Values estimated by a neural network for materials that may not exist:

Y5In2As (space group No. 140) by ML-r²SCAN+rVV10 (remark: without LO-TO splitting) => top zone-centre optical mode 197 cm⁻¹
Cu4MoSi2S7 (space group No. 157) by ML-r²SCAN (remark: without LO-TO splitting) => top zone-centre optical mode 567 cm⁻¹
TbH2Cl (space group No. 166) by ML-r²SCAN+rVV10 (remark: without LO-TO splitting) => top zone-centre optical mode 1271 cm⁻¹
ordered Ba0.2Sr0.8O (space group No. 166) by ML-r²SCANh (remark: without LO-TO splitting) => top zone-centre optical mode 460 cm⁻¹
ordered Ba0.5Sr0.25Ca0.25F2 (space group No. 139) by ML-r²SCAN (remark: without LO-TO splitting) => top zone-centre optical mode 364 cm⁻¹
Na2GeTeO6 (space group No. 163) by ML-r²SCAN+U (remark: without LO-TO splitting) => top zone-centre optical mode 718 cm⁻¹
Ba2YMoO6 (space group No. 12) by ML-r²SCAN+U (remark: without LO-TO splitting) => top zone-centre optical mode 802 cm⁻¹
CaMn4Fe23Co3O44 (space group No. 5) by ML-r²SCAN+U (remark: without LO-TO splitting) => top zone-centre optical mode 677 cm⁻¹
GeBiP (space group No. 6) by ML-r²SCAN+rVV10 (remark: without LO-TO splitting) => top zone-centre optical mode 357 cm⁻¹
C7H6N4Zn (space group No. 15) by ML-r²SCAN (remark: without LO-TO splitting) => top zone-centre optical mode 3238 cm⁻¹
Ba2PN3 (space group No. 2) by ML-r²SCAN (remark: without LO-TO splitting) => top zone-centre optical mode 994 cm⁻¹
CaZr(AsO4)2 (space group C2/m) by ML-r²SCAN (remark: without LO-TO splitting) => top zone-centre optical mode 957 cm⁻¹
CuPtPb10O16 (space group No. 12) by ML-r²SCAN+U (remark: without LO-TO splitting) => top zone-centre optical mode 655 cm⁻¹
Pr6Sc4Ni2SbTe5 (space group No. 139) by ML-r²SCAN+rVV10 (remark: without LO-TO splitting) => top zone-centre optical mode 251 cm⁻¹
MgSnSe2 (space group No. 166) by ML-r²SCAN+rVV10 (remark: without LO-TO splitting) => top zone-centre optical mode 228 cm⁻¹
K2GeP2 (space group No. 72) by ML-r²SCAN (remark: without LO-TO splitting) => top zone-centre optical mode 364 cm⁻¹
BaSr2Ga6Rh3 (space group No. 63) by ML-r²SCAN (remark: without LO-TO splitting) => top zone-centre optical mode 244 cm⁻¹
Cs6ZrTe3Pd6Se11 (space group P-1) by ML-r²SCAN (remark: without LO-TO splitting) => top zone-centre optical mode 277 cm⁻¹
K2AuSb (space group Cmcm) by ML-r²SCAN+rVV10 (remark: without LO-TO splitting) => top zone-centre optical mode 180 cm⁻¹
LaCoRuO6 (space group No. 149) by ML-r²SCAN+U+rVV10 (remark: without LO-TO splitting) => top zone-centre optical mode 711 cm⁻¹
MoRh2Te4 (space group No. 12) by ML-r²SCAN (remark: without LO-TO splitting) => top zone-centre optical mode 212 cm⁻¹
Y8O10(O2)F2 (space group No. 8) by ML-r²SCAN (remark: without LO-TO splitting) => top zone-centre optical mode 673 cm⁻¹
Bi2O2(SO3) (space group No. 39) by ML-r²SCAN+rVV10 (remark: without LO-TO splitting) => top zone-centre optical mode 1057 cm⁻¹
SrLu3ScO7 (space group No. 5) by ML-r²SCAN (remark: without LO-TO splitting) => top zone-centre optical mode 641 cm⁻¹
CsTiIO6 (space group No. 149) by ML-HSE06 (remark: without LO-TO splitting) => top zone-centre optical mode 743 cm⁻¹
Mg3IrO6 (space group No. 160) by ML-r²SCAN (remark: without LO-TO splitting) => top zone-centre optical mode 768 cm⁻¹
Hg2PaSb3 (space group No. 12) by ML-r²SCAN+rVV10 (remark: without LO-TO splitting) => top zone-centre optical mode 166 cm⁻¹
Mg3FeHf2O8 (space group No. 26) by ML-r²SCAN+U (remark: without LO-TO splitting) => top zone-centre optical mode 722 cm⁻¹
Ca2Zn2Sb2O (space group P-1) by ML-r²SCAN+rVV10 (remark: without LO-TO splitting) => top zone-centre optical mode 461 cm⁻¹
ScTi9Cu4As6O38 (space group No. 2) by ML-r²SCAN (remark: without LO-TO splitting) => top zone-centre optical mode 857 cm⁻¹
V6MnSi (space group No. 200) by ML-r²SCAN (remark: without LO-TO splitting) => top zone-centre optical mode 388 cm⁻¹
SrH2PdP4O14 (space group No. 2) by ML-r²SCAN (remark: without LO-TO splitting) => top zone-centre optical mode 3058 cm⁻¹